Machine-learning estimates, not calculations

compound & functional & remark & separation work [J m⁻²] \\
\hline
cubic TaN (100)/WTe$_{2}$ (001) & ML-predicted r2SCAN+rVV10 & - & 1.14 \\
NaErS$_{2}$ (0001)/Pd$_{3}$P$_{2}$S$_{8}$ (0001) & ML-predicted r2SCAN+rVV10 & - & 0.28 \\
Cu (110)/Cu$_{2}$SiSe$_{3}$ (010) & ML-predicted r2SCAN+rVV10 & this method failed a lab check: work of separation & 1.54 \\
Fm-3m PtIn2(111) on Pm-3m TlBr(110) & ML-predicted r2SCAN+rVV10 & this method failed a lab check: work of separation & 0.6 \\
FeSi$_{2}$ (110)/ZnCl$_{2}$ (100) & ML-predicted r2SCAN+rVV10 & - & 0.91 \\
P63/mcm Zr5Si3(10-10) on Pnma LaGaO3(100) & ML-predicted r2SCAN+rVV10 & this method failed a lab check: work of separation & 2.99 \\
P-62m Pt2Ge(10-10) on Fm-3m KCl(100) & ML-predicted r2SCAN+rVV10 & this method failed a lab check: work of separation & 0.35 \\
LaGa$_{2}$ (0001)/AuZn (100) & ML-predicted r2SCAN+rVV10 & - & 2.64 \\
P6/mmm NbB2(10-11) on Pm-3m PaIr3(100) & ML-predicted r2SCAN+rVV10 & - & 4.42 \\
P213 CoSi(111) on P63/mmc K3Sb(10-10) & ML-predicted r2SCAN+rVV10 & this method failed a lab check: work of separation & 1.43 \\
ZrGe$_{2}$ (010)/Sr$_{2}$NBr (10-11) & ML-predicted r2SCAN+rVV10 & this method failed a lab check: work of separation & 0.75 \\
CuSe$_{2}$ (010)/WSi$_{2}$ (001) & ML-predicted r2SCAN+rVV10 & - & 1.36 \\